Approximate values from a learned model.

Ti6Mn5Au in Fddd / ML-r2SCAN meta-GGA / predicted band gap Eg 0.0 eV